Neural-network predictions for real and hypothetical materials (not simulated directly).

ML-r2SCAN+rVV10 run on amorphous Hf53Si36Ca11 oxynitride with 53% N (remark: a learned potential made the glass) finished: ΔE_form = -2.34 eV/atom